At the ML-r²SCAN level, a neutral Ru vacancy in NiRu7 (P-6m2) (Ru-rich) shows an E_f of 2.33 eV.
According to ML-r²SCAN, Cu3ZnN (Pm-3m) has a predicted band gap of 0.00 eV.
According to ML-r2SCAN+rVV10, SnPtTe4 (P2/m) has a plasma energy ħω_p of 2.97 eV.
According to ML-r2SCAN+rVV10 with HSE06 band edges, the SiO2(10-10) [P3221]/B6P(10-11) [R-3m] heterointerface has a band offset VBM(SiO2) − VBM(B6P) of -2.98 eV.
According to ML-r2SCAN+rVV10, Ir(111) on B-ended NbB2(0001) (aluminium diboride structure) (remark: this method failed a lab check) has an interface separation energy of 4.31 J/m2.
According to ML-r2SCAN+U, U2Ni2O7 (Fd-3m) has a bulk modulus of 176 GPa.
At the ML-HSE level, LaBaLiTeO6 (R3) shows a high-frequency relative permittivity of 3.68.
At the ML-HSE06+SOC level, the interface of Ge with AlP (substrate: GaAs(001)) (remark: this method failed a lab check) shows a band offset VBM(Ge) − VBM(AlP) of 1.54 eV.